Estimated by a model fitted to DFT

tetragonal AgYTe2(001) covered by fcc Pt(110) by surrogate r2SCAN+rVV10 (remark: this method failed a lab check: work of separation) → work of separation 2.3 J/m²
orthorhombic BaSi2O5(100) covered by cubic Co2MnSi(111) by surrogate r2SCAN+rVV10 (remark: this method failed a lab check: work of separation) → work of separation 0.47 J/m²
tetragonal NbTe4(111) covered by cubic TiIr3(111) by surrogate r2SCAN+rVV10 → work of separation 2.66 J/m²
Pt(111) on B-ended Ta2B(001) (CuAl2 structure) by surrogate r2SCAN+rVV10 (remark: this method has passed no lab check, and failed one on pairs that react) → work of separation 4.8 J/m²
perovskite CaSnO3(001) covered by hexagonal NbN(10-11) by surrogate r2SCAN+rVV10 (remark: this method failed a lab check: work of separation) → work of separation 3.74 J/m²
tetragonal NbPd3(112) covered by cubic CoGa(110) by surrogate r2SCAN+rVV10 → work of separation 3.94 J/m²
Au(111) on NiSi(210) (MnP structure) by surrogate r2SCAN+rVV10 (remark: this method has passed no lab check, and failed one on pairs that react) → work of separation 2.55 J/m²
P4/mmm MnPd(110) on P4/mmm SrNb4O6(001) by surrogate r2SCAN+rVV10 → work of separation 1.42 J/m²
cubic KBr(110) covered by rhombohedral Pd20Te7(11-20) by surrogate r2SCAN+rVV10 (remark: this method failed a lab check: work of separation) → work of separation 0.44 J/m²
tetragonal ZrO2(100) covered by cubic NbO(110) by surrogate r2SCAN+rVV10 (remark: this method failed a lab check: work of separation) → work of separation 1.59 J/m²
cubic SrPd2(110) covered by trigonal Ta2C(01-11) by surrogate r2SCAN+rVV10 → work of separation 2.88 J/m²
fcc Pt(111) covered by cubic LaSb(100) by surrogate r2SCAN+rVV10 → work of separation 2.85 J/m²